Calculated results with some random noise added

approximate DFT-r2SCAN predicts that interstitial carbon (Cᵢ) diffusion in orthorhombic Si₂N₂O (q = -2) has a migration barrier (along [0 0 1]) of 2.13 eV.
approximate DFT-HSE06 gives migration of the Al_{Ga}–Va_{Ga} pair in wurtzite GaN (q = -3) a migration barrier (within the (0 0 1) plane) of 2.64 eV.
approximate DFT-HSE06 gives Br migration by the interstitial mechanism in GaSb (F-43m) (zinc-blende, charge -1) (remark: In r2SCAN, at the highest saddle, a mostly filled level lies 0.26 eV above the host's conduction edge, so with that method's gap the defect may not hold this charge there) a migration barrier (in all three dimensions) of 0.69 eV.
approximate DFT-r2SCAN predicts that S migration by the interstitial mechanism in InGaZnO4 (P2/m) (ordered crystalline, charge +2) has a migration barrier (along [0 1 0]) of 1.09 eV.
approximate DFT-r2SCAN predicts that interstitial chlorine (Clᵢ) diffusion in zinc-blende CdTe (q = -1) has a migration barrier (in all three dimensions) of 0.83 eV.
approximate DFT-r2SCAN gives interstitial nickel (Niᵢ) diffusion in zinc-blende GaAs (q = +1, unpaired electrons: 1) a migration barrier (in all three dimensions) of 0.12 eV.
approximate DFT-r2SCAN predicts that interstitial hydrogen (Hᵢ) diffusion in tetragonal ZrO₂ (q = +1) has a migration barrier (in all three dimensions) of 0.3 eV.
approximate DFT-r2SCAN predicts that interstitial silicon (Siᵢ) diffusion in rhombohedral LaAlO₃ (q = +4) (remark: r2SCAN's barrier changed by +0.31 eV from the smaller supercell to the larger, so it may not be converged in the cell's size) has a migration barrier (in all three dimensions) of 0.72 eV.
approximate DFT-HSE06 predicts that migration of the In_{Zn}–Va_{Zn} pair in zinc-blende ZnTe (q = -1) has a migration barrier (in all three dimensions) of 1.34 eV.
approximate DFT-HSE06 predicts that interstitial gallium (Gaᵢ) diffusion in rutile TiO₂ (q = +3) has a migration barrier (along [0 0 1]) of 0.3 eV.
approximate DFT-r2SCAN predicts that Se migration by the vacancy mechanism in MoS2 (P63/mmc) (bulk 2H, on S's site, paired with a vacancy of S, charge 0) (remark: At the highest saddle the closed shell isn't the lowest electronic state; If the spin changes on the way, to 2 unpaired electrons, the barrier in r2SCAN could be as low as 2.49 eV; If the spin changes on the way, to 2 unpaired electrons, the barrier in HSE06 could be as low as 2.41 eV) has a migration barrier (within the (0 0 1) plane) of 2.92 eV.
approximate DFT-r2SCAN gives interstitial gallium (Gaᵢ) diffusion in rock-salt MgO (q = +1) a migration barrier (in all three dimensions) of 1.16 eV.
approximate DFT-r2SCAN gives interstitial ruthenium (Ruᵢ) diffusion in zinc-blende AlAs (q = 0, unpaired electrons: 2) a migration barrier (in all three dimensions) of 1.6 eV.
approximate DFT-r2SCAN predicts that S migration by the interstitial mechanism in GeO2 (P3121) (α-quartz, charge 0) has a migration barrier (along [0 0 1]) of 0.94 eV.
approximate DFT-r2SCAN gives K migration by the interstitial mechanism in BeO (P63mc) (wurtzite, charge +1) a migration barrier (within the (0 0 1) plane) of 1.11 eV.
approximate DFT-r2SCAN gives interstitial boron (Bᵢ) diffusion in polar orthorhombic HfO₂ (q = +3) a migration barrier (along [0 0 1]) of 0.77 eV.
approximate DFT-r2SCAN gives interstitial lithium (Liᵢ) diffusion in hexagonal La₂O₃ (q = +1) (remark: The lowest form's or the saddle's largest moves, in the smaller cell and then in HSE06, add up to over 0.8 Å, so HSE06's value is less sure) a migration barrier (within the (0 0 1) plane) of 0.41 eV.
approximate DFT-r2SCAN predicts that migration of the N_{O}–Va_{O} pair in rutile SnO₂ (q = +1) has a migration barrier (along [0 0 1]) of 1.75 eV.
approximate DFT-r2SCAN predicts that migration of the Cu_{Zn}–Va_{Zn} pair in zinc-blende ZnS (q = -3) (remark: The guest and the vacancy have formal charges of one sign, so they may repel, and be kept together only by the definition) has a migration barrier (in all three dimensions) of 0.87 eV.
approximate DFT-r2SCAN gives N migration by the interstitial mechanism in CaF2 (Fm-3m) (fluorite-type, charge -1, unpaired electrons: 2) a migration barrier (in all three dimensions) of 1.16 eV.
approximate DFT-r2SCAN predicts that Ag migration by the interstitial mechanism in Si3N4 (P63/m) (β-phase, charge 0, unpaired electrons: 1) has a migration barrier (along [0 0 1]) of 0.01 eV.
approximate DFT-r2SCAN predicts that interstitial beryllium (Beᵢ) diffusion in zinc-blende BAs (q = +2) has a migration barrier (in all three dimensions) of 2.02 eV.
approximate DFT-HSE06 predicts that interstitial hydrogen (Hᵢ) diffusion in orthorhombic YF₃ (q = -1) has a migration barrier (in all three dimensions) of 0.15 eV.
approximate DFT-r2SCAN gives B migration by the interstitial mechanism in TaN (P-6m2) (WC-type) a migration barrier (within the (0 0 1) plane) of 1.01 eV.